{"compound": "amorphous Si0.52Ti0.48O1.69N0.21", "method": "ML-r²SCAN+rVV10", "remark": "a learned potential made the glass", "elastic modulus (E) [GPa]": 91}
{"compound": "amorphous Ta2O5-Nb2O5-TiO2 (molar ratio 66:22.6:11.3)", "method": "ML-r²SCAN+rVV10", "remark": "a learned potential made the glass", "elastic modulus (E) [GPa]": 86}
{"compound": "amorphous Nb42Hf31Ti27 oxide", "method": "ML-r²SCAN+rVV10", "remark": "a learned potential made the glass", "elastic modulus (E) [GPa]": 103}
{"compound": "amorphous Si47P39Al14 oxide", "method": "ML-r²SCAN+rVV10", "remark": "a learned potential made the glass", "elastic modulus (E) [GPa]": 60}
{"compound": "amorphous Te75Si19Ge6", "method": "ML-r²SCAN+rVV10", "remark": "a learned potential made the glass", "elastic modulus (E) [GPa]": 17.1}
{"compound": "amorphous C52H32Si13O3 (2.405 g/cm3)", "method": "ML-r²SCAN+rVV10", "remark": "a learned potential made the glass", "elastic modulus (E) [GPa]": 198}
{"compound": "amorphous Si0.5Ge0.35B0.15O0.81N0.75", "method": "ML-r²SCAN+rVV10", "remark": "a learned potential made the glass", "elastic modulus (E) [GPa]": 117}
{"compound": "amorphous Ba44Zn34Si15Mo7 oxide", "method": "ML-r²SCAN+rVV10", "remark": "a learned potential made the glass", "elastic modulus (E) [GPa]": 50.6}
{"compound": "amorphous ZnO-GeO2-Ga2O3-WO3 (molar ratio 42.6:39.4:6.4:11.7)", "method": "ML-r²SCAN+rVV10", "remark": "a learned potential made the glass", "elastic modulus (E) [GPa]": 71}
{"compound": "amorphous Sb52Te27S21", "method": "ML-r²SCAN+rVV10", "remark": "a learned potential made the glass", "elastic modulus (E) [GPa]": 22.8}
{"compound": "amorphous MgO-In2O3 (molar ratio 70.1:29.9)", "method": "ML-r²SCAN+rVV10", "remark": "a learned potential made the glass", "elastic modulus (E) [GPa]": 118}
{"compound": "amorphous Zr48Y28Al24 oxide", "method": "ML-r²SCAN+rVV10", "remark": "a learned potential made the glass", "elastic modulus (E) [GPa]": 134}